Calculated results with some random noise added

Within approximate hybrid DFT (HSE06), the C<sub>O</sub>–C<sub>O</sub> pair in corundum (Al<sub>2</sub>O<sub>3</sub>) (remark: C_O–C_O(+4) may not be converged; the host may rearrange around C_O–C_O(+4); a level of C_O–C_O may be missing) is found to have a (4+/2+) charge transition level above the VBM of 1.89 eV.
Sn on Hf's site next to W on Hf's site in monoclinic HfO2 (P21/c) was studied in approximate hybrid DFT (HSE06), where its pair binding energy (isolated defects minus complex) for neutral defects equals 0.14 eV.